Predictions of a model fitted to DFT for known or invented materials (not simulated directly)

We ran ML-DFT (r2SCAN) on Al2BO6 (P42/mnm, No. 136) and found that its width of hyperbolic range is 0.003 eV.
When TiTaS4 (P2/m) is calculated with ML-r2SCAN+rVV10, the width of hyperbolic range is 0.512 eV.